ZnAg3Y4 in Pmm2, (132) surface
functional: ML-r²SCAN
E_surf: 1.1 J/m^2